Machine-learning estimates, not calculations

At the estimated HSE06 level, a complex of S occupying one O site and a vacancy on the Zr sublattice at nearest-neighbour separation in monoclinic ZrO2 shows a complex binding energy, S_O(+2) + v_Zr(0) → S_O–v_Zr(+2) of 6.29 eV.

According to estimated HSE06, Lu on Al's site next to interstitial C in α-Al2O3 (remark: shallow levels aren't counted) has a +2/+1 level, VBM-referenced of 2.49 eV.

According to surrogate HSE06, the Ti_Sn-Cr_i complex in rutile SnO2 (P42/mnm) (remark: shallow levels aren't counted) has a position of the +3/+2 level above the VBM of 1.48 eV.

According to surrogate HSE06, the As_Hf-O_i pair in polar orthorhombic HfO2 has a reaction energy gain for As_Hf(-3) + O_i(-2) → As_Hf–O_i(-5) of -0.06 eV.